These calculated values have been blurred a little, so none is exact

approximate DFT-HSE06 run on alpha-quartz germanium dioxide, Hf on the Ge site complexed with Y on the Ge site (HfGe–YGe) (remark: Hf_Ge–Y_Ge(0) is lower with its parts further apart; the host may rearrange around Hf_Ge–Y_Ge(+1); a lower state of Hf_Ge–Y_Ge(+1) may be missing) finished: ε(+1/0) − E_v = 1.19 eV
approximate DFT-HSE06 run on monoclinic hafnium oxide in P21/c, monoclinic, C on the O site complexed with Mg on the Hf site (CO–MgHf) finished: ε(+2/+1) − E_v = 3.63 eV
approximate DFT-HSE06 run on quartz (silica) in P3221, trigonal, Al on the Si site complexed with F on the O site (AlSi–FO) finished: ε(0/−2) − E_v = 7.25 eV
approximate DFT-HSE06 run on tetragonal strontium titanate, Na on the Sr site complexed with Na on the Sr site (NaSr–NaSr) (remark: sensitive to the host's soft mode; the perfect host can distort, which the reference lacks; the host may rearrange around Na_Sr–Na_Sr(0)) finished: ε(0/−2) − E_v = 0.56 eV
approximate DFT-HSE06 run on h-BN in P63/mmc, O on N's site next to interstitial H (remark: O_N–H_i(+2) is lower with its parts further apart) finished: ε(+2/+1) − E_v = 0.05 eV
approximate DFT-HSE06 run on ordered Hf0.5Zr0.5O2 in Pc, monoclinic, N on the O site complexed with Y on the Zr site (NO–YZr), an ordered alloy (remark: the host may rearrange around N_O–Y_Zr(+4); N_O–Y_Zr(+4) may not be converged) finished: ε(+4/+3) − E_v = 1.42 eV
approximate DFT-HSE06 run on 2H-molybdenum disulfide, vacancy on the S sublattice complexed with an interstitial H atom (V(S)–H(i)) finished: ε(+1/0) − E_v = 0.82 eV
approximate DFT-HSE06 run on monoclinic zirconia, vacancy on the O sublattice (VO) finished: ε(+1/0) − E_v = 4.16 eV